# Estimates from a network trained on simulations for known or invented materials (not simulated directly)

ML-DFT-r2SCAN run on Ca1 Co1 N2 Na1 [P-1, No. 2], T = 300 K finished: isochoric heat capacity = 2.28 MJ/(m³ K)
ML-r2SCAN+U run on Co1 O6 Ru1 Sr2 [C2/m, No. 12], T = 300 K finished: isochoric heat capacity = 2.82 MJ/(m³ K)
ML-DFT-r2SCAN run on Ac1 Cr1 O1 Te2 [P-1, No. 2], T = 300 K finished: isochoric heat capacity = 1.59 MJ/(m³ K)
ML-r2SCAN+U run on Mo5 Ni2 O15 [P2/c, No. 13], T = 300 K finished: isochoric heat capacity = 2.64 MJ/(m³ K)
ML-DFT-r2SCAN run on Eu4 Ho2 Mg6 Mn1 Nb2 O20 [P2_1/c, No. 14], T = 300 K finished: isochoric heat capacity = 2.78 MJ/(m³ K)
ML-DFT-r2SCAN run on As1 N3 Sr2 [Cmce, No. 64], T = 300 K finished: isochoric heat capacity = 2.07 MJ/(m³ K)
ML-r2SCAN+rVV10 run on Cl2 Mn1 [R3m, No. 160], T = 300 K finished: isochoric heat capacity = 1.70 MJ/(m³ K)
ML-DFT-r2SCAN run on O1 Te1 Zn2 [I-42d, No. 122], T = 300 K finished: isochoric heat capacity = 1.99 MJ/(m³ K)
ML-DFT-r2SCAN run on Cu1 La2 O6 Pt1 [C2/m, No. 12], T = 300 K finished: isochoric heat capacity = 2.60 MJ/(m³ K)
ML-r2SCAN+U run on Cd1 Cu9 Mn3 O38 V7 [C2/m, No. 12], T = 300 K finished: isochoric heat capacity = 2.63 MJ/(m³ K)
ML-r2SCAN+U run on Ga1 O6 Ru1 Sr2 [P2_1/c, No. 14], T = 300 K finished: isochoric heat capacity = 2.81 MJ/(m³ K)
ML-r2SCAN+rVV10 run on Ba1 Ca1 In1 P3 Zn1 [Cc, No. 9], T = 300 K finished: isochoric heat capacity = 1.58 MJ/(m³ K)
ML-DFT-r2SCAN run on As3 C4 Cs1 O12 [R3c, No. 161], T = 300 K finished: isochoric heat capacity = 1.62 MJ/(m³ K)
ML-DFT-r2SCAN run on As8 Ba1 Cs6 Ga1 Sb4 Tl1 [I222, No. 23], T = 300 K finished: isochoric heat capacity = 1.08 MJ/(m³ K)
ML-DFT-r2SCAN run on O1 P1 Sb1 [C2/m, No. 12], T = 300 K finished: isochoric heat capacity = 1.63 MJ/(m³ K)
ML-r2SCAN+rVV10 run on H6 Mn1 Na2 O6 [P-3, No. 147], T = 300 K finished: isochoric heat capacity = 2.77 MJ/(m³ K)
ML-DFT-r2SCAN run on B1 Be2 Sc1 Se4 [I-4, No. 82], T = 300 K finished: isochoric heat capacity = 1.76 MJ/(m³ K)
ML-r2SCAN+U run on Ba3 Cr1 La1 O6 [R-3c, No. 167], T = 300 K finished: isochoric heat capacity = 2.14 MJ/(m³ K)
ML-r2SCAN+rVV10 run on Li2MnSiTe3S [Cm], at 300 K finished: isochoric heat capacity = 1.39 MJ/(m³ K)
ML-r2SCAN+U run on NdFe3(AlO3)4 [P4/mmm], at 300 K finished: isochoric heat capacity = 3.02 MJ/(m³ K)
ML-DFT-r2SCAN run on Ca9 F14 O2 [P-3, No. 147], T = 300 K finished: isochoric heat capacity = 2.54 MJ/(m³ K)
ML-DFT-r2SCAN run on Ba1 Mg2 O8 V2 [P-1, No. 2], T = 300 K finished: isochoric heat capacity = 2.34 MJ/(m³ K)
ML-r2SCAN+rVV10 run on S2 Sc2 Se2 Te3 Y2 [P2/m, No. 10], T = 300 K finished: isochoric heat capacity = 1.44 MJ/(m³ K)
ML-r2SCAN+U run on Mn1 O5 P1 V1 [P-1, No. 2], T = 300 K finished: isochoric heat capacity = 2.50 MJ/(m³ K)
ML-r2SCAN+rVV10 run on C1 Ga1 S1 Si1 [P3m1, No. 156], T = 300 K finished: isochoric heat capacity = 1.90 MJ/(m³ K)
ML-DFT-r2SCAN run on Be1 O6 Ta2 [P-31m, No. 162], T = 300 K finished: isochoric heat capacity = 2.86 MJ/(m³ K)
ML-DFT-r2SCAN run on Cd3 Ge5 Na6 Se12 Te2 [Pmm2, No. 25], T = 300 K finished: isochoric heat capacity = 1.45 MJ/(m³ K)
ML-DFT-r2SCAN run on Ag2 B1 S4 Sb1 [Pmn2_1, No. 31], T = 300 K finished: isochoric heat capacity = 1.78 MJ/(m³ K)
ML-r2SCAN+rVV10 run on Al1 As1 Ba2 Se5 [Cmc2_1, No. 36], T = 300 K finished: isochoric heat capacity = 1.40 MJ/(m³ K)
ML-r2SCAN+rVV10 run on Au1 S2 Sc1 [P6_3/mmc, No. 194], T = 300 K finished: isochoric heat capacity = 1.68 MJ/(m³ K)
ML-r2SCAN+rVV10 run on NaLiBe2As2 [P4/nmm], at 300 K finished: isochoric heat capacity = 2.24 MJ/(m³ K)